Surrogate-model predictions

Crystal & Theory & Ideal work of separation (W_sep) [J/m2] \\
\hline
R-3c Al2O3(01-12)/Fm-3m ZrO2(110) stack & estimated r2SCAN+rVV10 & 2 \\
Fm-3m RbI(110) on P42/nmc ZrO2(100) & estimated r2SCAN+rVV10 & 0.5 \\